Surrogate-model predictions

crystal; symmetry; system; functional; remark; result
monoclinic hafnia; P21/c; Cr-Mg pair (Cr_i–Mg_Hf); ML-estimated HSE06; shallow levels aren't counted; transition level above valence band (-2/-3) 5.48 eV
rutile tin dioxide; P42/mnm; W-Li pair (WSn–LiSn); ML-estimated HSE06; shallow levels aren't counted; transition level above valence band (+1/0) 0.53 eV
gallium nitride; -; Co-vacancy pair (Co_i–V_N); estimated HSE06; shallow levels aren't counted; transition level above valence band (+1/0) 2.63 eV
hexagonal La2O3; P-3m1; Ba on La's site next to interstitial Cl; ML-HSE06; shallow levels aren't counted; transition level above valence band (0/-1) 2.67 eV
zinc-blende AlAs; F-43m; Ga on As's site next to Ge on Al's site; estimated HSE06; shallow levels aren't counted; transition level above valence band (0/-1) 1 eV
beta-gallium(III) oxide; -; vacancy-Ca pair (VGa–CaGa); surrogate HSE06; shallow levels aren't counted; transition level above valence band (-3/-4) 2.6 eV
bixbyite indium(III) oxide; -; vacancy-Zn pair (VIn–ZnIn); ML-predicted HSE06; shallow levels aren't counted; transition level above valence band (+2/+1) 0.48 eV
argutite (germania); -; In-Al pair (InGe–AlGe); ML-predicted HSE06; shallow levels aren't counted; transition level above valence band (-1/-2) 0.96 eV
tetragonal SrTiO3; I4/mcm; Al on Sr's site next to B on Ti's site; estimated HSE06; shallow levels aren't counted; transition level above valence band (+2/0) 0.6 eV
monoclinic HZO; Pc; Y-Se pair (YZr–SeO), chemically ordered alloy; ML-estimated HSE06; shallow levels aren't counted; transition level above valence band (+1/-1) 2.03 eV
indium phosphide; -; Ni-C pair (Ni_i–C_P); ML-estimated HSE06; shallow levels aren't counted; transition level above valence band (+1/0) 0.6 eV
4H-silicon carbide; -; Na-Ge pair (NaSi–GeSi); estimated HSE06; shallow levels aren't counted; transition level above valence band (-1/-2) 1.55 eV
2H-molybdenum disulphide; P63/mmc; Mo-Be pair (MoS–BeMo); surrogate HSE06; shallow levels aren't counted; transition level above valence band (-1/-2) 0.9 eV
cubic Sc2O3; Ia-3; La on Sc's site next to Re on Sc's site; ML-estimated HSE06; shallow levels aren't counted; transition level above valence band (+3/+2) 1.4 eV
baddeleyite (zirconium dioxide); -; Cd-As pair (CdZr–AsO); estimated HSE06; shallow levels aren't counted; transition level above valence band (+3/+1) 2.33 eV
2H-tungsten diselenide; P63/mmc; Zn-Nb pair (ZnW–NbW); ML-predicted HSE06; shallow levels aren't counted; transition level above valence band (-1/-2) 0.83 eV
gallium arsenide; -; vacancy-K pair (VGa–KGa); estimated HSE06; shallow levels aren't counted; transition level above valence band (-2/-3) 0.88 eV
wurtzite beryllium oxide; P63mc; Ni-Ti pair (Ni_i–Ti_Be); ML-HSE06; shallow levels aren't counted; transition level above valence band (0/-1) 8.01 eV
magnesium oxide; -; Li-Ga pair (LiMg–GaO); estimated HSE06; shallow levels aren't counted; transition level above valence band (+2/0) 2.97 eV
wurtzite AlN; P63mc; In on Al's site next to Si on N's site; estimated HSE06; shallow levels aren't counted; transition level above valence band (+5/+4) 0.27 eV
corundum (aluminum oxide); -; Y-Fe pair (YAl–FeAl); surrogate HSE06; shallow levels aren't counted; transition level above valence band (0/-1) 4.2 eV
CuAu-I ordered InGaAs2; P-4m2; Si-Se pair (SiGa–SeAs), chemically ordered alloy; estimated HSE06; shallow levels aren't counted; transition level above valence band (+2/0) 0.57 eV
h-BN; P63/mmc; P on B's site next to interstitial vanadium (V, which isn't a vacancy); surrogate HSE06; shallow levels aren't counted; transition level above valence band (+3/+2) 1.33 eV
zincblende zinc sulphide; -; As-Al pair (AsS–AlZn); estimated HSE06; shallow levels aren't counted; transition level above valence band (+1/0) 0.32 eV
rhombohedral LaAlO3; R-3c; Ba on Al's site next to Sr on La's site; ML-estimated HSE06; shallow levels aren't counted; transition level above valence band (+1/0) 0.39 eV
low quartz (silica); -; N-Ga pair (N_i–Ga_Si); ML-predicted HSE06; shallow levels aren't counted; transition level above valence band (+1/0) 1.86 eV
beta-silicon nitride; -; vacancy-Mn pair (VSi–MnSi); ML-estimated HSE06; shallow levels aren't counted; transition level above valence band (-3/-4) 3.65 eV
cubic Y2O3; Ia-3; In on Y's site next to a vacancy of Y; estimated HSE06; shallow levels aren't counted; transition level above valence band (+1/0) 1.01 eV
zincblende SiGe; -; O-As pair (OSi–AsGe), chemically ordered alloy; ML-HSE06; shallow levels aren't counted; transition level above valence band (0/-1) 0.7 eV
HfSiO4; I41/amd; N on O's site next to P on O's site; ML-predicted HSE06; shallow levels aren't counted; transition level above valence band (+2/+1) 2.74 eV
monoclinic IGZO; P2/m; Co-Si pair (Co_i–Si_O), chemically ordered alloy; surrogate HSE06; shallow levels aren't counted; transition level above valence band (+6/+4) 0.87 eV